Machine-learning estimates (not calculations).

With ML-DFT-r2SCAN, we obtain for amorphous 49ZnO-46.9MgO-4.2In2O3 (mol%) (remark: a learned potential made the glass) a static relative permittivity of 11.3.